Estimates from a network trained on simulations for possibly hypothetical materials (not calculations)

| Formula | Symmetry | Functional | Result |
|---|---|---|---|
| Ge3Te4 | P6_3/m | ML-DFT-r2SCAN | mean linear thermal expansion at 300 K 16 ppm/K |
| ZnAlSeS | Cmm2 | ML-DFT-r2SCAN | mean linear thermal expansion at 300 K 8 ppm/K |
| CdTe | P63mc | ML-r²SCAN, quasi-harmonic to first order | mean linear thermal expansion at 300 K by r2SCAN 5 10⁻⁶/K |
| Mg3Al6SiSn2P12 | Cmmm | ML-r²SCAN, quasi-harmonic to first order | mean linear thermal expansion at 300 K by r2SCAN 4 10⁻⁶/K |
| HfTi3P2 | I4mm | ML-r²SCAN+rVV10 | mean linear thermal expansion at 300 K 8 ppm/K |
| Na5Sr4(AsS4)4F | I-4 | ML-r²SCAN, quasi-harmonic to first order | mean linear thermal expansion at 300 K by r2SCAN 24 10⁻⁶/K |
| ScYSn2 | Cmcm | ML-DFT-r2SCAN | mean linear thermal expansion at 300 K 12 ppm/K |
| YAuAl4Ge2 | R-3m | ML-r²SCAN, quasi-harmonic to first order | mean linear thermal expansion at 300 K by r2SCAN 10 10⁻⁶/K |
| W3C2 | Pnma | ML-r²SCAN, quasi-harmonic to first order | mean linear thermal expansion at 300 K by r2SCAN 5 10⁻⁶/K |
| ZrC | P-6m2 | ML-DFT-r2SCAN | mean linear thermal expansion at 300 K 6 ppm/K |
| Rb2AsO3F | Pnma | ML-r²SCAN, quasi-harmonic to first order | mean linear thermal expansion at 300 K by r2SCAN 28 10⁻⁶/K |
| Ga8As7P | F-43m | ML-DFT-r2SCAN | mean linear thermal expansion at 300 K 6 ppm/K |